* Ti2CuGa in P4/mmm: ML-DFT-r2SCAN estimated band gap 0.00 eV